| compound | symmetry | method | remark | result |
|---|---|---|---|---|
| rhombohedral LaBiO3 | R3c, no. 161 | ML-DFT-r2SCAN | without LO-TO splitting | highest optical phonon frequency at Γ 573 cm^-1 |
| cubic Y4Rh7Ga6 (110) surface | Im-3m, no. 229 | ML-DFT-r2SCAN | - | vacuum work function 3.7 eV |